{"compound": "rhombohedral Ca2PI(0001) grown on cubic GaN(110)", "method": "ML-r²SCAN+rVV10", "remark": "this method failed a lab check", "separation work [J/m²]": 0.3}